Machine-learning estimates, not calculations

ML-predicted r²SCAN+rVV10 predicts that W2B(101)/Ru7B3(11-20) has a work of separation per unit area of 6.27 J m-2.
ML-predicted r²SCAN+rVV10 gives LiZn(111)/K2PtS2(001) (remark: this method failed a lab check: work of separation) a work of separation per unit area of 0.68 J m-2.
ML-predicted r²SCAN+rVV10 predicts that TbZn(100)/SrMg(111) has a work of separation per unit area of 1.61 J m-2.
ML-predicted r²SCAN+rVV10 gives ZrB2(11-20)/NaTmS2(10-14) (remark: this method failed a lab check: work of separation) a work of separation per unit area of 1.45 J m-2.
ML-predicted r²SCAN+rVV10 gives PdTe2(0001)/BaSnO3(100) (remark: this method failed a lab check: work of separation) a work of separation per unit area of 0.54 J m-2.
ML-predicted r²SCAN+rVV10 gives SmRh(110)/MoB2(10-14) a work of separation per unit area of 3.08 J m-2.
ML-predicted r²SCAN+rVV10 predicts that P4/mbm Nb3B2(100) on P63/mmc VP(10-10) has a work of separation per unit area of 5.42 J m-2.
ML-predicted r²SCAN+rVV10 predicts that P63/mmc Pm(0001) on Pm-3m SrHg(111) has a work of separation per unit area of 1.66 J m-2.
ML-predicted r²SCAN+rVV10 predicts that Ba2BiSbO6(01-12)/BaZrO3(100) has a work of separation per unit area of 1.64 J m-2.
ML-predicted r²SCAN+rVV10 predicts that LaTe(100)/PrMg(110) has a work of separation per unit area of 1.02 J m-2.
ML-predicted r²SCAN+rVV10 gives Fd-3m PrPt2(111) on Fm-3m Au(100) a work of separation per unit area of 3.01 J m-2.
ML-predicted r²SCAN+rVV10 gives P-3m1 SiTe2(0001) on Pm-3m NbIr3(100) a work of separation per unit area of 2.9 J m-2.
ML-predicted r²SCAN+rVV10 gives V2AlC(0001)/Ru4Si3(010) a work of separation per unit area of 5.24 J m-2.
ML-predicted r²SCAN+rVV10 predicts that ScB2(10-11)/TaB(010) has a work of separation per unit area of 4.57 J m-2.
ML-predicted r²SCAN+rVV10 predicts that HfSi(110)/body-centered cubic W(100) has a work of separation per unit area of 4.55 J m-2.
ML-predicted r²SCAN+rVV10 gives Al(001)/molybdenum disilicide-type WSi2(110) (remark: this method has passed no lab check, and failed one on pairs that react) an interface separation energy of 2.71 J m-2.
ML-predicted r²SCAN+rVV10 predicts that MgAu(110)/SrCN2(01-12) (remark: this method failed a lab check: work of separation) has a work of separation per unit area of 0.75 J m-2.
ML-predicted r²SCAN+rVV10 predicts that TiC(100)/Al(100) has a work of separation per unit area of 2.41 J m-2.
ML-predicted r²SCAN+rVV10 gives Mo2N(001)/Zr2Si(001) a work of separation per unit area of 4.12 J m-2.
ML-predicted r²SCAN+rVV10 gives Pt(111)/lithiophosphate-type Li3PO4(110) (remark: this method failed a lab check: a work of adhesion's change between two substrates) an interface separation energy of 0.69 J m-2.
ML-predicted r²SCAN+rVV10 predicts that YPd3(111)/Ir(111) has a work of separation per unit area of 3.84 J m-2.
ML-predicted r²SCAN+rVV10 gives Pd7Se4(010)/InSe(0001) (P-6m2) (remark: this method failed a lab check: work of separation) a work of separation per unit area of 0.72 J m-2.
ML-predicted r²SCAN+rVV10 gives NbIr3(110)/BP(110) (remark: this method failed a lab check: work of separation) a work of separation per unit area of 3.88 J m-2.
ML-predicted r²SCAN+rVV10 predicts that PdCoO2(01-12)/Ag2GeS3(100) (remark: this method failed a lab check: work of separation) has a work of separation per unit area of 0.74 J m-2.
ML-predicted r²SCAN+rVV10 predicts that Al3Sc(111)/O-terminated delafossite-type PtCoO2(0001) (remark: this method has passed no lab check, and failed one on pairs that react) has an interface separation energy of 4.34 J m-2.
ML-predicted r²SCAN+rVV10 gives RaF2(111)/YOF(0001) a work of separation per unit area of 1.03 J m-2.
ML-predicted r²SCAN+rVV10 gives P6/mmm AlB2(0001) on P63/mmc Os(10-11) a work of separation per unit area of 5.45 J m-2.
ML-predicted r²SCAN+rVV10 predicts that Zr2Si(001)/Ba5Sb4(100) (remark: this method failed a lab check: work of separation) has a work of separation per unit area of 2 J m-2.
ML-predicted r²SCAN+rVV10 predicts that P4/mmm CuAu(101) on Fdd2 Ba3P4(100) (remark: this method failed a lab check: work of separation) has a work of separation per unit area of 1.41 J m-2.
ML-predicted r²SCAN+rVV10 gives NdCd(111)/tetragonal MoO2(101) a work of separation per unit area of 3.26 J m-2.
ML-predicted r²SCAN+rVV10 predicts that Cu3Au(111)/CuAl2-type Mo2B(101) (remark: this method has passed no lab check, and failed one on pairs that react) has an interface separation energy of 3.49 J m-2.
ML-predicted r²SCAN+rVV10 predicts that V3Ge(100)/Zr2Se(010) has a work of separation per unit area of 3.03 J m-2.